Surrogate-model predictions

1. polar orthorhombic HfO2 in Pca21, Ca on Hf's site next to N on O's site: surrogate HSE06 E_B (neutral) 2.41 eV